Estimates for ideal, clean interfaces

Compound; Functional; Work of separation W_sep [J/m²]
Cd (0001) (P6_3/mmc)/Ti8C5 (0001) (R-3m) stack; ML-predicted r2SCAN+rVV10; 3.2